# Neural-network predictions for possibly hypothetical materials

Q: What does ML-r²SCAN give for CsAu (space group Pm-3m)?
A: The hole mass is 0.250 m_e.

Q: What does ML-r²SCAN+rVV10 give for monoclinic IrSc6Br11 (space group No. 12)?
A: The hole mass is 3.6 m_e.

Task: estimate the ML-r²SCAN+rVV10 result for rhombohedral PbSmRbSeI4 (space group No. 166).
Answer: hole mass 1.32 m_e

Task: estimate the ML-r²SCAN result for orthorhombic OsMgH5 (space group No. 63).
Answer: hole mass 1.49 m_e

Q: What does ML-r²SCAN+rVV10 give for cubic UPbK2Se4 (space group No. 215)?
A: The hole mass is 1.82 m_e.

Q: What does ML-r²SCAN+rVV10 give for MgCdSe2 (space group Pmn21)?
A: The hole mass is 0.98 m_e.

Q: What does ML-r²SCAN give for cubic InAlLi6As4 (space group No. 216)?
A: The hole mass is 0.48 m_e.

Task: estimate the ML-r²SCAN result for Rh2(SO3)F2 (space group Pnma).
Answer: hole mass 3.19 m_e

Q: What does ML-r²SCAN give for triclinic Y11Lu5O24 (space group No. 1)?
A: The hole mass is 6.4 m_e.

Q: What does ML-r²SCAN give for monoclinic PdGa10Pm6Ba3O29 (space group No. 12)?
A: The hole mass is 6.2 m_e.

Task: estimate the ML-r²SCAN result for monoclinic V4KO10F (space group No. 8).
Answer: hole mass 5.9 m_e

Q: What does ML-r²SCAN+rVV10 give for monoclinic C4H7N5Te2 (space group No. 14)?
A: The hole mass is 2.44 m_e.